Properties predicted by machine learning for materials that may not exist (not first-principles results)

When orthorhombic Ba-Sn compound Ba2Sn (Pnma, orthorhombic) is calculated with ML-DFT (r2SCAN), the static dielectric constant is 29.
We ran ML-PBE0 on monoclinic dysprosium cadmium titanium oxide (Dy2CdTiO6) (P2_1/c, monoclinic) and found that its static dielectric constant is 31.
We ran ML-DFT (r2SCAN) on monoclinic AsRuO (P2_1/c, monoclinic) and found that its static dielectric constant is 26.
We ran ML-DFT (r2SCAN) on monoclinic Rb2WAs2O9 (Cm, monoclinic) and found that its static dielectric constant is 10.
We ran ML-DFT (r2SCAN) on triclinic lithium copper tantalum oxide (Li15CuTa16O48) (P-1, triclinic) and found that its static dielectric constant is 30.
When monoclinic Ti2PoO6 (C2/c, monoclinic) is calculated with ML-hybrid DFT (HSE06), the static dielectric constant is 66.
We ran ML-r²SCAN and r²SCAN+rVV10 on tetragonal barium orthotellurate (I4_1/a, tetragonal) and found that its static dielectric constant is 17.
When La2PdPtO6 (C2/m) is calculated with ML-DFT (r2SCAN), the static dielectric constant is 17.
When Pb2TiMoO6 (I4/mmm) is calculated with ML-r²SCAN+U and HSE06, the static dielectric constant is 114.
When monoclinic magnesium aluminum hafnium nitride (MgAl4HfN6) (Cm, monoclinic) is calculated with ML-DFT (r2SCAN), the static dielectric constant is 10.
We ran ML-DFT (r2SCAN) on tetragonal Ba8Be2GeSi5B4O28 (P-4, tetragonal) and found that its static dielectric constant is 10.
We ran ML-DFT (r2SCAN) on La3Al4Zn3InN10 (P-1) and found that its static dielectric constant is 23.
When triclinic SnGe2Se3 (P-1, triclinic) is calculated with ML-r²SCAN+rVV10, the static dielectric constant is 27.
We ran ML-hybrid DFT (HSE06) on monoclinic SrAs2N4 (P2_1, monoclinic) and found that its static dielectric constant is 11.
When Ba2Ca2HfAs4 (P42/nmc) is calculated with ML-r²SCAN and r²SCAN+rVV10, the static dielectric constant is 15.
We ran ML-r²SCAN+rVV10 on monoclinic Ag2MnSiS4 (P2_1, monoclinic) and found that its static dielectric constant is 9.
We ran ML-r²SCAN+U and HSE06 on orthorhombic francium manganese nickel fluoride (Fr2MnNiF6) (Pnna, orthorhombic) and found that its static dielectric constant is 8.
We ran ML-DFT (r2SCAN) on triclinic yttrium scandium oxide (Y3ScO6) (P-1, triclinic) and found that its static dielectric constant is 14.
We ran ML-r²SCAN and HSE06 on orthorhombic K4TaNb3Si4O20 (Cmme, orthorhombic) and found that its static dielectric constant is 15.
When Y2Te6MoRuW2 (Pnnm) is calculated with ML-DFT (r2SCAN), the static dielectric constant is 23.
We ran ML-DFT (r2SCAN) on triclinic neodymium scandium aluminum oxide (Nd3Sc2Al3O12) (P-1, triclinic) and found that its static dielectric constant is 17.
We ran ML-r²SCAN and r²SCAN+rVV10 on orthorhombic Cs2HBiO3·5H2O (Pmn2_1, orthorhombic) and found that its static dielectric constant is 8.
We ran ML-DFT (r2SCAN) on monoclinic lanthanum aluminum nitride (La2AlN3) (C2/c, monoclinic) and found that its static dielectric constant is 36.
When trigonal BiSiBO5 (P3_1, trigonal) is calculated with ML-DFT (r2SCAN), the static dielectric constant is 16.
When monoclinic manganese phosphide (Mn2P7) (C2/m, monoclinic) is calculated with ML-DFT (r2SCAN), the static dielectric constant is 23.
When KGdTe4 (P4/nbm) is calculated with ML-r²SCAN+rVV10 and PBEsol, the static dielectric constant is 15.
We ran ML-r²SCAN and HSE06 on triclinic copper nickel fluoride (CuNiF5) (P-1, triclinic) and found that its static dielectric constant is 7.
We ran ML-DFT (r2SCAN) on Zr3TiO8 (P1) and found that its static dielectric constant is 26.
When monoclinic LaSiN2H (Cc, monoclinic) is calculated with ML-DFT (r2SCAN), the static dielectric constant is 17.
We ran ML-DFT (r2SCAN) on chalcopyrite cadmium silicon phosphide and found that its static dielectric constant is 12.
We ran ML-r²SCAN+U and HSE06 on rhombohedral silver rubidium fluoride (AgRbF6) (R-3, rhombohedral) and found that its static dielectric constant is 5.2.
When monoclinic lanthanum aluminum tungsten nitride (La2AlWN5) (C2/m, monoclinic) is calculated with ML-r²SCANh, the static dielectric constant is 21.